Estimated by a model fitted to DFT

At the estimated HSE06 level, a complex of Ga at the Zr position and S at the O position in monoclinic zirconia shows a binding energy (positive if they attract) (between neutral defects) of 2.19 eV.

According to surrogate HSE06, a complex of As at the Al position and interstitial Ni in rhombohedral lanthanum aluminate [R-3c, #167] has a binding energy (positive if they attract) (As_Al(+2) + Ni_i(0) → As_Al–Ni_i(+2)) of 0.47 eV.

According to estimated HSE06, a complex of As at the Cd position and Cl at the Te position in cadmium telluride (CdTe) has a binding energy (positive if they attract) (As_Cd(+1) + Cl_Te(+1) → As_Cd–Cl_Te(+2)) of 0.21 eV.

At the ML-estimated HSE06 level, a complex of Br at the O position and C at the O position in bromellite (beryllium oxide) shows a binding energy (positive if they attract) (Fermi level at the conduction band's bottom) of -0.04 eV.

At the surrogate HSE06 level, a complex of Y at the Si position and the O self-interstitial in α-quartz silica shows a binding energy (positive if they attract) (Y_Si(+1) + O_i(+1) → Y_Si–O_i(+2)) of 2 eV.

At the ML-predicted HSE06 level, P on Si's site next to interstitial Fe in diamond cubic Si [Fd-3m] shows a binding energy (positive if they attract) (between neutral defects) of 0.01 eV.

At the ML-estimated HSE06 level, a complex of Cl at the As position and interstitial Cu in gallium arsenide (GaAs) shows a binding energy (positive if they attract) (Cl_As(0) + Cu_i(+1) → Cl_As–Cu_i(+1)) of 0.68 eV.

According to ML-estimated HSE06, a complex of Na at the In position and interstitial Na in bixbyite indium oxide [Ia-3, #206] has a binding energy (positive if they attract) (Fermi level at the conduction band's bottom) of 1.27 eV.

According to ML-estimated HSE06, a complex of a vacancy on the Zn sublattice and interstitial F in zinc oxide (ZnO) has a binding energy (positive if they attract) (Fermi level at the valence band's top) of 1.78 eV.

According to surrogate HSE06, Al on Ga's site next to interstitial Cl in wurtzite GaN [P63mc] has a binding energy (positive if they attract) (Fermi level at mid-gap) of 0.26 eV.

According to ML-estimated HSE06, a complex of Zn at the In position and interstitial Be in indium phosphide (InP) has a binding energy (positive if they attract) (between neutral defects) of 2.38 eV.

According to ML-predicted HSE06, a complex of Ge at the C position and interstitial Cu in zinc blende silicon carbide has a binding energy (positive if they attract) (Fermi level at the valence band's top) of 0.03 eV.

According to estimated HSE06, a complex of As at the O position and Be at the Hf position in o-hafnium oxide [Pca21, #29] has a binding energy (positive if they attract) (As_O(-1) + Be_Hf(-2) → As_O–Be_Hf(-3)) of 0.51 eV.

According to ML-predicted HSE06, a complex of Cu at the B position and Fe at the B position in zinc blende boron nitride has a binding energy (positive if they attract) (between neutral defects) of 1.2 eV.

At the ML-estimated HSE06 level, a complex of substitutional Al and interstitial Na in diamond (carbon) shows a binding energy (positive if they attract) (Al_C(0) + Na_i(+1) → Al_C–Na_i(+1)) of 0.82 eV.

According to ML-predicted HSE06, a complex of Ta at the Sn position and Te at the O position in rutile tin dioxide [P42/mnm, #136] has a binding energy (positive if they attract) (between neutral defects) of 0.16 eV.

At the surrogate HSE06 level, a complex of Sn at the Al position and interstitial Cu in α-alumina [R-3c, #167] shows a binding energy (positive if they attract) (Sn_Al(+1) + Cu_i(+1) → Sn_Al–Cu_i(+2)) of -0.27 eV.

According to ML-HSE06, C on Y's site next to O on Y's site in cubic Y2O3 [Ia-3] has a binding energy (positive if they attract) (C_Y(+1) + O_Y(0) → C_Y–O_Y(+1)) of 1.5 eV.

At the ML-HSE06 level, a complex of Ti at the Mo position and Ti at the Mo position in molybdenite (molybdenum disulfide) [P63/mmc, #194] shows a binding energy (positive if they attract) (Fermi level at mid-gap) of -0.26 eV.

At the ML-predicted HSE06 level, a complex of S at the O position and Si at the O position in quartz-type germanium dioxide shows a binding energy (positive if they attract) (between neutral defects) of 1.14 eV.

According to estimated HSE06, a complex of Au at the Si position and interstitial N in zinc blende SiGe [F-43m, #216] (ordered arrangement of the alloy atoms) has a binding energy (positive if they attract) (Au_Si(-1) + N_i(-1) → Au_Si–N_i(-2)) of 0.38 eV.

According to ML-HSE06, Be on Ge's site next to Ga on Ge's site in diamond-cubic Ge [Fd-3m] has a binding energy (positive if they attract) (Be_Ge(-2) + Ga_Ge(-1) + 2 h⁺ → Be_Ge–Ga_Ge(-1)) of -0.23 eV.

According to surrogate HSE06, Fe on Si's site next to Fe on Si's site in HfSiO4 [I41/amd] has a binding energy (positive if they attract) (Fe_Si(-2) + Fe_Si(-1) → Fe_Si–Fe_Si(-3)) of -0.34 eV.

At the estimated HSE06 level, a complex of P at the Ga position and a vacancy on the Ga sublattice in gallium antimonide (GaSb) shows a binding energy (positive if they attract) (Fermi level at mid-gap) of 1.32 eV.

At the surrogate HSE06 level, a complex of Mg at the Ce position and interstitial C in cubic ceria shows a binding energy (positive if they attract) (Mg_Ce(0) + C_i(+4) → Mg_Ce–C_i(+4)) of 1.54 eV.

According to estimated HSE06, a complex of Sn at the Ga position and Te at the O position in IGZO (InGaZnO4) [P2/m, #10] (ordered arrangement of the alloy atoms) has a binding energy (positive if they attract) (Fermi level at mid-gap) of -0.06 eV.

At the ML-estimated HSE06 level, a complex of In at the Zr position and the O self-interstitial in HZO (HfZrO4) [Pc, #7] (ordered arrangement of the alloy atoms) shows a binding energy (positive if they attract) (Fermi level at the host's own trapped hole's level) of 0.5 eV.

At the estimated HSE06 level, a complex of Ta at the W position and interstitial Cr in 2H-tungsten disulfide shows a binding energy (positive if they attract) (Fermi level at the valence band's top) of 1.13 eV.

According to ML-predicted HSE06, a complex of C at the Ti position and interstitial Ni in anatase titanium dioxide has a binding energy (positive if they attract) (C_Ti(0) + Ni_i(0) → C_Ti–Ni_i(0)) of 1.14 eV.

At the ML-predicted HSE06 level, P on La's site next to a vacancy of O in hexagonal La2O3 [P-3m1] shows a binding energy (positive if they attract) (P_La(-3) + v_O(-1) → P_La–v_O(-4)) of 1.17 eV.

At the ML-predicted HSE06 level, Cu on Ga's site next to Ti on Ga's site in zinc-blende GaP [F-43m] shows a binding energy (positive if they attract) (between neutral defects) of 1.23 eV.

At the surrogate HSE06 level, a complex of Ta at the Al position and interstitial Na in aluminum nitride (AlN) shows a binding energy (positive if they attract) (between neutral defects) of 1.46 eV.